Estimates, from a fitted model

Columns: ML-estimated lattice constant a [Å]; ML-estimated volume per atom V₀ [Å³]
CaSnF6 [R-3] | 5.746, 16.78
Tb5MgSn3 [P63/mcm] | 9.13, 26.9
ZrAl4H16 [P-43m] | 6.49, 11.16
Pr1.8Sc0.2InGe2 [P4/mbm] | 7.92, 24.1
Rb2Li4Co2O5 [P42/mnm] | 5.745, 13.54
Cd2NbN3 [P63mc] | 4.218, 14.47
PbAu2O4 [I41/a] | 7.35, 14.21
Gd0.392Lu0.588Bi0.014Sb0.006VO4 [I41/amd] | 7.22, 13.39
Gd2CoAl8 [P4/mmm] | 4.621, 18.38
CeSnPt2 [P63/mmc] | 4.510, 21.0
NaTi2P3O12 [R-3c] | 8.84, 12.60
NaInS0.38Se1.62 [R-3m] | 4.007, 23.4
Li2HgIr [Fm-3m] | 5.566, 14.92
Na2SrNb2CoS8 [P-3m1] | 8.43, 21.9
AlZnInSe4 [I-4] | 5.652, 25.3
Pt5GeBi3 [P63/mcm] | 8.42, 19.40
LiH2N0.98O0.02 [I-4] | 5.500, 8.12
K6Mo2BrO7F3 [P3m1] | 6.58, 19.07
Sc2SiSe [P63/mmc] | 3.913, 20.0
Mg2SnB2Ir5 [P4/mbm] | 9.22, 13.42
BeBi [P63mc] | 3.961, 22.2
EuTi2 [I4/mmm] | 5.965, 24.1
Ba2ZnTeO6 [Fm-3m] | 8.29, 13.52
ScSi3Ir [I4mm] | 4.063, 15.81
SbAuS2 [P63/mmc] | 4.582, 22.7
CeRu4F [F-43m] | 6.80, 15.62
PtAs3 [Im-3] | 7.99, 19.46
Nb4Co4P7 [I4/mmm] | 6.230, 13.41
TmSnAs [F-43m] | 4.766, 23.9
CaHfB2S6 [R3c] | 7.57, 19.94
SbS3Au3 [R3c] | 10.73, 22.0
silver hexafluorophosphate [R-3] | 5.844, 13.82